# A fitted model's guesses for materials that may not exist (not calculations)

TeZr3O9 (space group Cc, #9) | ML-r²SCAN | high-frequency dielectric constant: 4.4
Sr3YCrSe3O3 (space group P42/mmc, #131) | ML-r²SCAN+U and HSE06 | high-frequency dielectric constant: 5.1
MgCaO2 (space group P4/m, #83) | ML-HSE | high-frequency dielectric constant: 3.0
NaDyCu6O8 (space group Pm-3, #200) | ML-HSE | high-frequency dielectric constant: 5.4